# Neural-network predictions for possibly hypothetical materials (not calculations)

## rhombohedral Pt2 Rb1 S3 (R-3m), point defect H_i
ML-HSE06 results
remark: further charges may be stable
transition level above valence band (+1/0): 1.1 eV

## rhombohedral Mg2 P2 Te6 (R-3), point defect F_Te
ML-DD-RSH-CAM results
remark: further charges may be stable
transition level above valence band (+1/0): 0.4 eV

## RuP4 (P-1), Y on P's site
ML-r²SCAN with HSE06 band edges results
remark: further charges may be stable
transition level above valence band (+1/0): 0.6 eV

## orthorhombic Mg3 O5 Ru1 (Pmma), point defect v_O
ML-HSE06 results
remark: further charges may be stable
transition level above valence band (+1/0): 1.1 eV

## scheelite-type CaSeO4, point defect N_O
ML-HSE06 results
remark: further charges may be stable
transition level above valence band (+1/0): 2.4 eV

## monoclinic Cd1 Ge1 Mn2 S1 Te3 (P2_1/c), point defect In_Cd
ML-DD-RSH-CAM results
remark: further charges may be stable
transition level above valence band (+1/0): 0.9 eV

## orthorhombic Al1 O6 Y3 (Cmc2_1), point defect v_O
ML-DD-RSH-CAM results
remark: further charges may be stable
transition level above valence band (+1/0): 5.5 eV

## monoclinic B1 Rb1 Se3 (P2_1/c), point defect Si_Se
ML-r²SCAN+rVV10 with HSE06 band edges results
remark: further charges may be stable
transition level above valence band (+1/0): 0.5 eV